Q: What does ML-r2SCAN with HSE06's shift give for non-crystalline 57.1SiO₂·27.1K₂O·12.1Al₂O₃·3.6Na₂O (remark: a learned potential made the glass; this method failed a lab check)?
A: The estimated Eg (Tauc) is 5.55 eV.